A fitted model's guesses for materials that may not exist.

With ML-r2SCAN, we obtain for TaNb6Pd in I4/mmm, no. 139 an elastic constant (C13) of 144 GPa.
With ML-r2SCAN+U, we obtain for CoGaO3 in R-3 an elastic constant (C13) of 158 GPa.
Calculations on PtIn2 in R3m, no. 160 with ML-r2SCAN yield an elastic constant (C13) of 77 GPa.
With ML-r2SCAN, we obtain for BaCaZn2SnSi in P3m1, no. 156 an elastic constant (C13) of 25 GPa.
With ML-r2SCAN, we obtain for Sc3Cr2Ru in P4/mmm an elastic constant (C13) of 53 GPa.
With ML-r2SCAN, we obtain for SrPdTl in P6_3/mmc, no. 194 an elastic constant (C13) of 30 GPa.
With ML-r2SCAN, we obtain for Ba2Y3GaB4Ir9 in P6/mmm, no. 191 an elastic constant (C13) of 101 GPa.
With ML-r2SCAN, we obtain for Pd5Si2S2 in Cmce, no. 64 an elastic constant (C13) of 100 GPa.
Calculations on CsZn4P3 in R-3m with ML-r2SCAN yield an elastic constant (C13) of 21 GPa.
With ML-r2SCAN, we obtain for Mg12GaFe3Bi7 in I4/mcm, no. 140 an elastic constant (C13) of 29 GPa.
With ML-r2SCAN, we obtain for K4Ag8AsSe7 in P-4, no. 81 an elastic constant (C13) of 30 GPa.
Calculations on Y5Cr2Se12 in Pmn21 with ML-r2SCAN+U yield an elastic constant (C13) of 43 GPa.
Calculations on Hf4VFe in P4/mmm, no. 123 with ML-r2SCAN yield an elastic constant (C13) of 77 GPa.
With ML-r2SCAN, we obtain for Ni4Rh in I4/m an elastic constant (C13) of 175 GPa.
With ML-r2SCAN, we obtain for CaRh2GeSi in I4mm, no. 107 an elastic constant (C13) of 73 GPa.
Calculations on YMnGe in P4/nmm, no. 129 with ML-r2SCAN yield an elastic constant (C13) of 44 GPa.